{"formula": "monoclinic Ca6SeS5", "sg": "C2/m, #12", "xc": "ML-HSE06", "estimated band gap E_g [eV]": 3.30}
{"formula": "triclinic Ba7Sr2Al4Sb9As", "sg": "P-1, #2", "xc": "ML-HSE06", "estimated band gap E_g [eV]": 1.22}
{"formula": "Si20H16N2O2", "sg": "P-1", "xc": "ML-HSE06", "estimated band gap E_g [eV]": 2.20}
{"formula": "orthorhombic RbAl2(PO4)2F·4H2O", "sg": "Pba2, #32", "xc": "ML-GW (G0W0@r2SCAN)", "estimated band gap E_g [eV]": 9.10}
{"formula": "orthorhombic InTiSe(PSe4)", "sg": "Pna2_1, #33", "xc": "ML-HSE06", "estimated band gap E_g [eV]": 1.28}
{"formula": "monoclinic Na2Cd3Ge3O10", "sg": "C2/c, #15", "xc": "ML-HSE06", "estimated band gap E_g [eV]": 3.41}
{"formula": "monoclinic Cu3LiF5", "sg": "Pc, #7", "xc": "ML-HSE06", "estimated band gap E_g [eV]": 0.59}
{"formula": "rhombohedral ordered Bi2Te0.5S2.5", "sg": "R-3m, #166", "xc": "ML-HSE06 with spin-orbit coupling", "estimated band gap E_g [eV]": 0.52}
{"formula": "monoclinic CuCdZnTe3", "sg": "Cm, #8", "xc": "ML-HSE06", "estimated band gap E_g [eV]": 0.00}
{"formula": "FrSbH", "sg": "C2/m", "xc": "ML-HSE06", "estimated band gap E_g [eV]": 0.97}
{"formula": "hexagonal Zn2Tl2Se5", "sg": "P6_3mc, #186", "xc": "ML-DD-r2SCANH with spin-orbit coupling", "estimated band gap E_g [eV]": 0.51}
{"formula": "orthorhombic TbSc4Te6", "sg": "Cmcm, #63", "xc": "ML-HSE06", "remark": "4f levels left out", "estimated band gap E_g [eV]": 0.00}
{"formula": "LiInFe2S4", "sg": "Cmce", "xc": "ML-HSE06", "estimated band gap E_g [eV]": 2.32}
{"formula": "orthorhombic CeOI2", "sg": "Cmc2_1, #36", "xc": "ML-HSE06", "estimated band gap E_g [eV]": 1.31}
{"formula": "tetragonal ZnP2 (zinc diphosphide)", "sg": "I4_122, #98", "xc": "ML-HSE06+D3", "estimated band gap E_g [eV]": 1.39}
{"formula": "rhombohedral ZnIn2Se4 (zinc indium selenide)", "sg": "R3m, #160", "xc": "ML-HSE06", "estimated band gap E_g [eV]": 0.39}
{"formula": "tetragonal BaCe2PdS5", "sg": "I4/mcm, #140", "xc": "ML-HSE06", "estimated band gap E_g [eV]": 0.99}
{"formula": "hexagonal GaAl11O17", "sg": "P6_3/mmc, #194", "xc": "ML-HSE06", "estimated band gap E_g [eV]": 5.13}
{"formula": "trigonal Y8SnP3Se2O3", "sg": "P-3m1, #164", "xc": "ML-HSE06 with spin-orbit coupling", "estimated band gap E_g [eV]": 0.00}
{"formula": "cubic MnCu12Se10S2", "sg": "F-43m, #216", "xc": "ML-HSE06", "estimated band gap E_g [eV]": 0.00}
{"formula": "rhombohedral Cu2Mg3S4", "sg": "R-3m, #166", "xc": "ML-DD-r2SCANH with spin-orbit coupling", "estimated band gap E_g [eV]": 3.06}
{"formula": "orthorhombic Hf3P2S3", "sg": "Cmcm, #63", "xc": "ML-HSE06", "estimated band gap E_g [eV]": 0.51}
{"formula": "Mg3BiSb5", "sg": "I212121", "xc": "ML-HSE06", "estimated band gap E_g [eV]": 1.00}
{"formula": "Ga2TeS4", "sg": "I4/m", "xc": "ML-DD-r2SCANH with spin-orbit coupling", "estimated band gap E_g [eV]": 2.76}